Output of a DFT surrogate for materials that may not exist (not first-principles results)

compound & theory & remark & result \\
\hline
interface of Si$_{0.0625}$Ge$_{0.9375}$ with Sb (substrate: Ge(001)) & ML-HSE06 with spin–orbit coupling & this method failed a lab check & valence-band edge of Si$_{0.0625}$Ge$_{0.9375}$ above that of Sb -0.4 eV \\
In0.3125Al0.5Ga0.1875As/InP on GaAs(001) & ML-HSE06 with spin–orbit coupling & this method failed a lab check & valence-band edge of In$_{0.3125}$Al$_{0.5}$Ga$_{0.1875}$As above that of InP 0.2 eV \\
In0.375Al0.625P/GaAs on InP(001) & ML-HSE06 with spin–orbit coupling & this method failed a lab check & valence-band edge of In$_{0.375}$Al$_{0.625}$P above that of GaAs -0.7 eV \\
InAs0.5P0.5/GaAs on InP(001) & ML-HSE06 with spin–orbit coupling & this method failed a lab check & valence-band edge of InAs$_{0.5}$P$_{0.5}$ above that of GaAs -0.3 eV \\